Machine-learning estimates, not calculations

* Pm-3m SrMg(110) on F-43m InP(110): ML-r²SCAN+rVV10 (remark: this method failed a lab check: work of separation) work of separation W_sep 1.87 J/m^2
* Fd-3m CoCr2O4 (110) with a Pm-3m RbAu (110) overlayer: ML-r²SCAN+rVV10 work of separation W_sep 1.27 J/m^2
* P4mm BaTiO3(100) on I-4 ZnAl2Se4(100): ML-r²SCAN+rVV10 work of separation W_sep 0.42 J/m^2
* P63/mmc Er (10-11) with a Pm-3m TmIn3 (111) overlayer: ML-r²SCAN+rVV10 work of separation W_sep 2.33 J/m^2